# Learned estimates of DFT results for possibly hypothetical materials

formula & space group & system & method & remark & result \\
\hline
Sc2Si2O7 & Fd-3m & interstitial Zn & an ML model of the study of a defect (r2SCAN, against HSE06's band edges) & further charges may be stable & defect formation energy E$_f$ (E$_F$ at midgap, most favorable chemical potentials) 4.66 eV \\
Sc4CdHgO2 & P-3m1 & (0001) surface & ML-DFT (r2SCAN) & - & surface energy per unit area 1.22 J m⁻² \\
Y$_2$Sc$_2$Rh$_3$Au$_5$ & P3m1, #156 & (10$\bar{1}$0) face & ML-DFT (r2SCAN) & - & surface energy per unit area 1.34 J m⁻² \\
LuSe$_2$ & C2, #5 & - & ML-r2SCAN+D4 & - & directionally averaged lattice thermal conductivity κ$_l$ at 300 K for a monoisotopic composition (Peierls–Boltzmann equation, r2SCAN) 3.4 W/mK \\
bilayer CrPSe4 & - & - & ML-r2SCAN+rVV10 & this method failed a lab check & work of adhesion 0.266 J m⁻² \\
Tl$_2$Sr$_2$Pb$_2$Mg$_3$As$_4$S$_{16}$ & I$\bar{4}$2d, #122 & temperature: 300 & ML-DFT (r2SCAN) & - & directionally averaged lattice thermal conductivity κ$_l$ at 300 K for a monoisotopic composition (Peierls–Boltzmann equation, r2SCAN) 0.36 W/mK \\
Ba$_5$Nb$_4$O$_{15}$(0001) covered by AcH$_2$(111) & - & - & ML-r2SCAN+rVV10 with HSE06 band edges & this method failed a lab check & Schottky barrier Φ$_n$ 0.43 eV \\
Y3FeO7 & Cmcm & (001) surface, from the bulk band edges & ML-hybrid DFT (HSE06) & - & IP 6.47 eV \\
CsSrBr3 & Pnma & (011) surface & ML-r2SCAN+rVV10 & - & IP 6.48 eV \\
Ca$_3$Ag$_6$As$_4$S$_{12}$ & R3, #146 & (0001) face & ML-DFT (r2SCAN) & - & surface energy per unit area 0.31 J m⁻² \\
MgCdLaSi$_2$N$_5$ & P1, #1 & - & ML-hybrid DFT (HSE06) & - & predicted band-gap energy 3.33 eV \\
MnFe$_2$In$_3$O$_9$ & Cmcm, #63 & (0 1 1) face, from the bulk band edges & ML-DFT (r2SCAN) & - & IP 5.70 eV \\
β-W(111)/VIr$_3$(100) junction & - & - & ML-r2SCAN+rVV10 & this method failed a lab check & interfacial work of separation 6.68 J m⁻² \\
Hf$_3$GeAs$_5$ & Cmcm, #63 & (0 0 1) face & ML-DFT-PBEsol & - & E$_{vac}$ − E$_F$ 4.77 eV \\
CaTa$_2$H$_2$CO$_6$ & Pbcm, #57 & - & ML-r2SCAN+rVV10 & - & bulk modulus B 109 GPa \\
Ir(001)/ZnF$_2$(100) & - & - & ML-r2SCAN+rVV10 with HSE06 band edges & - & Schottky barrier Φ$_n$ 2.39 eV \\
Sc$_3$Zr$_3$N$_5$ & C2/m, #12 & - & ML-DFT (r2SCAN) & - & bulk modulus B 196 GPa \\
CaLaAgSeS2 & Pnma & - & ML-r2SCAN+rVV10 & without LO-TO splitting & ω$_{max}$(Γ) 274 cm-1 \\
magnesium telluride & Fm$\bar{3}$m, #225 & Te vacancy (V$_\text{Te}$) & ML-DD-RSH-CAM & further charges may be stable & transition level ε(1+/0) measured from the VBM 1.41 eV \\
VRu$_3$O$_7$ & P$\bar{1}$, #2 & (0 1 0) face & ML-DFT-PBEsol & - & surface energy per unit area 1.32 J m⁻² \\
Ca$_2$MgBr$_6$ & C2/m, #12 & - & ML-r2SCAN+rVV10 & - & hole effective mass 1.58 m_0 \\
Hf$_4$Zr$_2$CuSe$_6$ & Cmmm, #65 & - & ML-DFT (r2SCAN) & - & bulk modulus B 106 GPa \\
ZrZn2 on 4H-SiC(000-1) & - & - & ML-r2SCAN with HSE06 band edges & this method failed a lab check & Schottky barrier Φ$_n$ 1.61 eV \\
ErPdRu & P$\bar{6}$2m, #189 & neutral Pd vacancy (V$_\text{Pd}$), Pd-rich & ML-DFT (r2SCAN) & - & energy of formation 1.76 eV \\
dimagnesium titanate & P2$_1$/c, #14 & 300 K & ML-DFT (r2SCAN) & - & phonon thermal conductivity of the isotopically pure crystal 6.9 W/mK \\
C$_{18}$H$_{10}$Cl$_2$N$_4$O$_4$ & Ima2, #46 & - & ML-r2SCAN+rVV10 & - & shear modulus μ 6.1 GPa \\
MgHf$_3$O & Pm$\bar{3}$m, #221 & (1 0 0) face & ML-DFT (r2SCAN) & - & r²SCAN adsorption energy of H -0.84 eV \\
platinum monosilicide & Pnma, #62 & (0 2 1) face & ML-DFT (r2SCAN) & - & surface energy per unit area 1.33 J m⁻² \\
Rh with Ba in solid solution (650 K) & - & - & ML-DFT (r2SCAN) & - & Gibbs energy of GB segregation -2.16 eV \\
amorphous SiO$_2$/HfO$_2$ with a dipole layer of Pm oxide & - & - & ML-DFT (r2SCAN) & a learned potential made the glass; this method failed a lab check; the HfO2 is largely crystalline & threshold voltage shift -0.546 V \\
IGZO & Cmcm, #63 & Ga_Zn + Zn_Ga antisite pair, charge: 0 & ML-DFT (r2SCAN) & - & energy required to interchange two atoms on nearby lattice sites 0.48 eV \\
interface of KNbO$_3$ with AgTaO$_3$ (substrate: LaAl$_{0.25}$Sc$_{0.75}$O$_3$(001)) & - & - & an ML model of a dielectric-dependent hybrid + spin-orbit coupling & this method failed a lab check & conduction band offset E$_c$(AgTaO$_3$) − E$_c$(KNbO$_3$) 0.80 eV \\